Estimated by a model fitted to DFT

Q: What does ML-r2SCAN+rVV10 give for Zn2SnO4 (001) [spinel (100)] on top of LaOF (100)?
A: The ideal work of separation (W_sep) is 1.74 J m⁻².